# Output of a DFT surrogate for materials that may not exist (not calculations)

When Cs4RbNaAs2 in Pm is calculated with ML-r2SCAN+rVV10, the bulk elastic modulus is 12.3 GPa.

When the (10-10) surface of HoRhIn in P-62m is calculated with ML-r²SCAN, the work function Φ is 3.54 eV.

When YB2C2 in P4/mbm is calculated with ML-r2SCAN, quasi-harmonic to first order, the direction-averaged linear expansion coefficient α_L(300 K) computed with the r2SCAN functional is 6.1 10⁻⁶/K.

We ran ML-r2SCAN, without spin-orbit coupling, over all directions on SnAs2Pb3O11 in #9 and found that its conduction-band effective mass is 0.84 mₑ.

When ScReGe in #189 is calculated with ML-r²SCAN, the plasma energy is 2.35 eV.

When ordered In0.2Ga0.8As in #148 is calculated with ML-r2SCAN+rVV10, the conduction-band effective mass is 0.061 mₑ.

When Ca2PaP3 in #12 is calculated with ML-r²SCAN, the high-frequency dielectric constant ε_∞ (r2SCAN) is 10.9.

When a (1 0 -1) slab of calcium molybdate in #2 (from the bulk band edges) is calculated with ML-r²SCAN, the ionization energy is 7.60 eV.

When melt-quenched amorphous Ge21Se68S11 is calculated with ML-r2SCAN+rVV10 (remark: a learned potential made the glass), the tensile modulus is 12.5 GPa.

We ran ML-r2SCAN+U on CaBi2MnO6 in #146 and found that its shear modulus μ is 32.7 GPa.

When melt-quenched amorphous Sb41Se27S12Te20 is calculated with ML-r²SCAN (remark: a learned potential made the glass), the static relative permittivity ε_r is 35.3.

When Cd7Hg5Se12 in Ccc2 is calculated with ML-r²SCAN (remark: without LO-TO splitting), the highest Γ-point phonon frequency is 202 1/cm.

When PbCN2 in Pnma is calculated with ML-HSE, the predicted E_gap is 2.68 eV.

When the (010) surface of Cs2NaAlAs2 in Ibam is calculated with ML-r2SCAN+rVV10, the ionization energy is 1.52 eV.

When monolayer antimonene/Pd(110) is calculated with ML-r2SCAN+rVV10, the unrelaxed work of adhesion is 3.13 J/m2.

We ran ML-RPBE on a (0 0 1) slab of ScPt2Tl in #62 and found that its DFT-RPBE adsorption energy E_ads of O is 0.66 eV.

When a-Nb0.9Ga0.1O2.4/GaN is calculated with ML-r2SCAN with hybrid band edges (remark: a learned potential made the glass; this method failed a lab check), the conduction band offset (barrier for electrons) is 0.83 eV.

When a (0 1 0) slab of lutetium scandate in #6 is calculated with ML-r2SCAN+rVV10, the surface formation energy is 1.68 J/m2.

When a-Co74B17C9 is calculated with ML-r²SCAN (remark: a learned potential made the glass), the mass density ρ_m is 8.21 g/cm3.

We ran ML-r2SCAN with HSE06 band edges on Hf2Ga3 on Cd2SeTe(110) (remark: this method failed a lab check) and found that its n-type SBH is -0.21 eV.

When P21/m HfTe3(001) on R-3m B6P(0001), fit 2 is calculated with ML-r2SCAN+rVV10 with HSE06 band edges (remark: this method failed a lab check), the n-type SBH is 0.91 eV.

When NaNpInBr6 in #9 is calculated with ML-r2SCAN+U, the hole mass is 2.35 mₑ.

When KTi(ZrO2)2 in #164 is calculated with ML-r²SCAN, the formation energy is -2.77 eV/atom.

When RaIn2Se4 in Pnma is calculated with ML-r2SCAN+rVV10, the bulk elastic modulus is 50.5 GPa.